{"compound": "MnIn3", "space_group": "#194", "method": "ML-r²SCAN", "formation enthalpy [eV per atom]": 0.01}